# Machine-learning estimates for known or invented materials (not calculations)

ML-r²SCAN run on Y2TaNi6Ag3 (P63) finished: Drude plasma frequency = 2.8 eV
ML-r²SCAN run on ScZr2InN (#123) finished: Drude plasma frequency = 3.5 eV
ML-r2SCAN+rVV10 run on TaZnAg2SnTe2 (Cmmm) finished: Drude plasma frequency = 3.5 eV
ML-r²SCAN run on Pd6AuGe (P4/mmm) finished: Drude plasma frequency = 4.6 eV
ML-r²SCAN run on K4IO6 (#167) finished: Drude plasma frequency = 0.3 eV
ML-r²SCAN run on ScWIr6 (#123) finished: Drude plasma frequency = 5.3 eV
ML-r²SCAN run on Sr2Ag (#12) finished: Drude plasma frequency = 3.1 eV
ML-r²SCAN run on Sc26NiTe4Pd6 (#156) finished: Drude plasma frequency = 1.2 eV